Within ML-r2SCAN meta-GGA, Al₄Ni₉Zn₃ (Pmm2) is found to have a bulk modulus K of 175 GPa.